Estimates, from a fitted model

For each compound: ML-estimated volume resistivity [μΩ cm]; ML-estimated bulk modulus [GPa]; ML-estimated enthalpy of formation from the elements [eV/atom]; ML-estimated Debye temperature [K]; ML-estimated melting point [kelvin]
Fe0.25Mn0.75: 104, 120, -0.05, 430, 1432
LaNiSP₂: 187, 90, -1.3, 350, 1558
Re0.4W0.6O3: 60, 150, -1.9, 360, 1549
Nd₀.₉Sm₀.₁Pd₂O₄: 149, 170, -1.8, 380, 1710